Estimates, from a fitted model

For each compound: ML-estimated heat of formation [eV per atom]; ML-estimated highest phonon frequency [cm⁻¹]; ML-estimated linear thermal expansion coefficient [ppm/K]
RbTi₂Cl₉, -1.86 424 29.1
P₀.₄₉₆₈V₀.₄₂₃₂Sb₀.₉₂O₄, -2.02 1110 9.5
Mg₂Sb, -0.38 250 22.4
SmFO, -4.18 467 12.4
ErIO, -2.99 505 17.6
Cr1.21Si0.3Te1.7, -0.34 389 11.5
magnesium selenite, -1.89 817 15.5
Pr₂Cd₃As₄, -0.80 202 12.2